The lithium–magnesium anti-site defect pair in tetragonal LiMg2AlTe4 in I-42m, tetragonal (charge: 0) was studied in ML-r2SCAN+rVV10, where its energy cost of swapping two nearby atoms equals 0.43 eV.
Within ML-r2SCAN, hexagonal Ta2Ag3Ru in P63/mmc, hexagonal is found to have a Drude plasma energy ħΩ_p of 3.75 eV.
Within an ML model of a dielectric-dependent hybrid with spin–orbit coupling, a β-AlGaO3/β-Ga0.5Al1.5O3 heterostructure on β-In0.25Ga1.75O3(001) (remark: this method failed a lab check) is found to have a valence band offset ΔEv (positive if lower in β-Al1.5Ga0.5O3) of 0.19 eV.
monoclinic Ag2Ti4O9 in C2/m, monoclinic was studied in ML-r2SCAN, where its ion-clamped dielectric constant (r²SCAN) equals 5.25.
Within ML-r2SCAN, SrVGe3 in P63/mmc is found to have a Drude plasma energy ħΩ_p of 1.99 eV.
Within ML-PBEsol, trigonal Ta2CSb2 in P-3m1, trigonal is found to have an E_form of -0.34 eV per atom.
Within ML-r2SCAN+rVV10, tetragonal ScInHfS5 (213) in I41md, tetragonal is found to have an E_surf of 0.65 J m-2.
orthorhombic SrCaHgP2 in Cmc21, orthorhombic was studied in ML-r2SCAN+rVV10, where its predicted energy gap equals 0.85 eV.
the NbN(100)–1L-PtS2 interface was studied in ML-r2SCAN+rVV10, where its unrelaxed W_sep equals 1.98 J m-2.
Within ML-r2SCAN+rVV10, monoclinic SrGa2I4 in C2/m, monoclinic is found to have an effective hole mass of 1.04 m_e.
Within ML-r2SCAN+rVV10, monoclinic C4H3NaN2O4 (001) in C2/c, monoclinic (from the bulk band edges) is found to have an ionization energy of 6.25 eV.
Within ML-r2SCAN+U+rVV10, monoclinic NiCl2 in C2/m, monoclinic (at T = 300 K) is found to have a monoisotopic lattice thermal conductivity of 9.0 W/m·K.